Estimates from a network trained on simulations

Formula & Space group & System & Theory & Remark & Result \\
\hline
Ca2MgHgS4 & I-42m & - & ML-r2SCAN & - & bulk modulus 47.9 GPa \\
glassy Si27.9Mg4.2Al3.2O64.7 & - & - & an ML model of a learned potential & - & density 2.28 g/cm³ \\
NbVCrFe & #7 & neutral vacancy on the Nb sublattice (v_{Nb}), niobium chemical potential at its upper limit & ML-r2SCAN & - & formation energy 2.93 eV \\
Sr6MgSn(BO3)6 & R-3 & - & ML-r2SCAN & - & static dielectric constant 10.0 \\
LuSrGe2 & #63 & - & ML-r2SCAN & - & resistivity at 300 K 44.1 μΩ cm \\
AlN (10-10) contacted by VN & - & - & ML-r2SCAN with HSE06 band edges & this method failed a lab check & electron barrier 3.02 eV \\
BaZn2V2O8 & #107 & T = 300 K & ML-r2SCAN & - & isotopically pure lattice thermal conductivity 1.36 W/(m K) \\
TiNbN2 & P21/c & neutral N vacancy, N-rich & ML-r2SCAN+rVV10 & - & formation energy 2.79 eV \\